| crystal | space group | functional | B/G |
|---|---|---|---|
| RhPt6Si | P4/mmm | ML-r²SCAN | 4.26 |
| Sr2Sn5Ga3 | P-4m2 | ML-r²SCAN | 4.28 |
| Bi(TeO3)F | P2_1/c | ML-r²SCAN | 1.77 |
| LiTi7Cd3Ni9 | I4/mmm | ML-r²SCAN | 2.85 |
| ScWMoSi2Ag | Pmmm | ML-r²SCAN | 1.93 |
| Li4InF7 | F-43m | ML-r²SCAN | 2.95 |
| CaCdGeC | P4/nmm | ML-r²SCAN | 1.96 |
| BaCu6Si4 | P-6m2 | ML-r²SCAN | 2.17 |